a-SiO2/a-HfO2 (oxide layer: 75% Tl + 25% Mg) by ML-r2SCAN (remark: a learned potential made the glass; this method failed a lab check; the HfO2 is largely crystalline) -> threshold-voltage change (ΔV_TH) -1.049 V
Ru2Si/ZnSe(001) stack by ML-r2SCAN -> interface energy per unit area 1.41 J m⁻²
junction between In0.5625Al0.125Ga0.3125As and Zn0.5625Cd0.4375Se0.625Te0.375 grown on InP(001) by ML-HSE06 + SOC (remark: this method failed a lab check) -> valence band offset of In0.5625Al0.125Ga0.3125As with respect to Zn0.5625Cd0.4375Se0.625Te0.375 0.26 eV
a-Sr0.6Ta0.4O1.6/InGaAs2 insulator-semiconductor interface by ML-r²SCAN with hybrid band edges (remark: a learned potential made the glass; this method failed a lab check) -> conduction band offset of Sr0.6Ta0.4O1.6 with respect to InGaAs2 2.69 eV
Na6WNiAs4 in I222 by ML-HSE06 -> estimated E_g 0.94 eV
BiFeO3(11-20)/cubic GeTe(110) interface by ML-r²SCAN+rVV10 with HSE06 band edges -> valence band offset of BiFeO3 with respect to GeTe -2.75 eV
PdTe2 on GaN(10-10) by ML-r²SCAN with HSE06 band edges (remark: this method failed a lab check) -> Schottky barrier height for electrons 1.23 eV
ordered Na2Se0.8S0.2 in I4/m, #87 by ML-r²SCAN+rVV10 -> estimated E_g 2.67 eV
Pt(100) deposited on DyCl3(001) by ML-r²SCAN+rVV10 with HSE06 band edges (remark: this method failed a lab check; 4f levels left out) -> Schottky barrier height for electrons 1.29 eV
a-Zr0.6Hf0.4O1.22N0.52/GaN insulator-semiconductor interface by ML-r²SCAN with hybrid band edges (remark: a learned potential made the glass; this method failed a lab check) -> conduction band offset of Zr0.6Hf0.4O1.22N0.52 with respect to GaN 0.75 eV
CdSi on amorphous Al2O3 by ML-r2SCAN (remark: a learned potential made the glass) -> work of separation W_sep without relaxation 0.85 J m⁻²
FePSe in P21/c, Se vacancy, in the growth that favours it most by ML-r²SCAN with HSE06 band edges (remark: further charges may be stable) -> energy of defect formation with the Fermi level at the gap centre 3.01 eV
Mo3B2(110) deposited on pyrochlore Y2Zr2O7(100) by ML-r²SCAN+rVV10 with HSE06 band edges (remark: this method failed a lab check) -> Schottky barrier height for electrons 1.44 eV
Cs2CaP2S6 in P21/c, #14 by ML-r2SCAN -> optical permittivity ε_opt 3.80
RbSm2CuS4 in Cmcm, #63 by ML-HSE06 (remark: 4f levels left out) -> estimated E_g 1.83 eV
Sc3Al6Re4Si2 in R3m by ML-r2SCAN -> Drude plasma frequency 1.96 eV
amorphous In-Al-W-Zn-O (cation ratio In:Al:W:Zn = 54:22:20:4) by ML-r²SCAN+rVV10 (remark: a learned potential made the glass) -> formation energy -2.20 eV/atom
amorphous Hf-Al-Nb-O (cation ratio Hf:Al:Nb = 70:18:12) by ML-r2SCAN (remark: a learned potential made the glass) -> static dielectric constant 18.1
ZnO(10-10)/La2Zr2O7(110) interface by ML-r²SCAN+rVV10 with HSE06 band edges -> valence band offset of ZnO with respect to La2Zr2O7 0.46 eV
junction between β-Al0.75Ga1.25O3 and β-Al0.5In0.25Ga1.25O3 grown on β-Al1.25In0.5Ga0.25O3(001) by an ML model of a dielectric-dependent hybrid + SOC (remark: this method failed a lab check) -> valence band offset of β-Al0.75Ga1.25O3 with respect to β-Al0.5In0.25Ga1.25O3 -0.09 eV
AlB2(10-12)/Hf3Si2(111) by ML-r²SCAN+rVV10 (remark: this method failed a lab check) -> ideal work of separation 3.84 J m⁻²
Y6PtO12 in R-3, #148, neutral Y-site vacancy, Y-rich by ML-r2SCAN -> E_form 11.94 eV
K2TaF7 in Pnma, #62 by ML-r2SCAN -> effective hole mass 28.7 m_e
Y3Al4In4 in Immm, #71 by ML-r2SCAN -> Drude plasma frequency 3.58 eV
BaIr5B3 in Fmmm, #69, neutral B-site vacancy, B-rich by ML-r2SCAN -> E_form 1.85 eV
TiNi4Al3 in P4/mmm, #123 by ML-r2SCAN -> formation energy per atom -0.62 eV/atom
Sc3NiGe2 in Pnma, (013) surface by ML-r²SCAN+rVV10 -> surface energy γ 1.63 J m⁻²
PtAl2/ZnO(10-10) stack by ML-r²SCAN with HSE06 band edges (remark: this method failed a lab check) -> Schottky barrier height for electrons -0.25 eV
R-3m Cs2O(0001) on P-3m1 MgCl2(0001) by ML-r²SCAN+rVV10 (remark: this method failed a lab check) -> ideal work of separation 0.12 J m⁻²
amorphous antimony-tellurium-selenium-sulfur (22 at.% Sb, 34 at.% Te, 13 at.% Se and 31 at.% S) by ML-r²SCAN with HSE06's shift (remark: a learned potential made the glass; this method failed a lab check) -> estimated Tauc bandgap E_g 0.84 eV
2L-V2AgS4 by ML-r²SCAN+rVV10 (remark: this method failed a lab check) -> W_sep 0.438 J m⁻²
Cs5Te3 in I4/m, #87 by ML-HSEsol -> estimated E_g 1.33 eV